Machine-learning estimates, not calculations

Formula, Method, Remark, Result
Cd(0001)/La-terminated X1 oxyorthosilicate-type La2SiO5(010) interface, surrogate r2SCAN+rVV10, this method failed a lab check: a work of adhesion's change between two substrates, work of separation (WoS) 0.59 J/m2
Cd(0001) on RuB2(210) (ruthenium diboride structure), surrogate r2SCAN+rVV10, "this method has passed no lab check, and failed one on pairs that react", work of separation (WoS) 1.92 J/m2
Y3Ge4(001) on InSb(110), surrogate r2SCAN+rVV10, this method failed a lab check: work of separation, work of interfacial separation 1.06 J/m2
Hf5Si3(10-10) on NdCd(100), surrogate r2SCAN+rVV10, -, work of interfacial separation 2.89 J/m2
Zr5Si3(0001) on FePd(101), surrogate r2SCAN+rVV10, -, work of interfacial separation 3.3 J/m2
LaZn5(11-21) on AuI(001), surrogate r2SCAN+rVV10, this method failed a lab check: work of separation, work of interfacial separation 0.52 J/m2
Im-3m Fe(110) on Fddd Ag2SeO4(001), surrogate r2SCAN+rVV10, this method failed a lab check: work of separation, work of interfacial separation 3.12 J/m2
BaSe3(001) on NiSi3P4(100), surrogate r2SCAN+rVV10, -, work of interfacial separation 0.88 J/m2